Machine-learning estimates for known or invented materials

ZnSr$_2$SiS$_5$ [P2$_1$]
functional: ML-r2SCAN
enthalpy of formation: -1.58 eV/atom